Task: estimate the ML-r2SCAN+rVV10 result for monoclinic holmium vanadium oxide Ho₅V₂O₁₂ (No. 12) (remark: 4f levels left out).
Answer: estimated smallest direct gap 0.75 eV

Q: What does ML-HSE06+D3 give for CaZn2Te3 (Imm2)?
A: The estimated smallest direct gap is 2.49 eV.

Q: What does ML-r2SCAN give for monoclinic Sr₃CeNp₂Sn₆Te₁₂ (No. 9)?
A: The estimated smallest direct gap is 0.61 eV.

Task: estimate the ML-HSE06 result for monoclinic sodium manganese telluride Na₂Mn₂Te₃ (No. 15).
Answer: estimated smallest direct gap 2.71 eV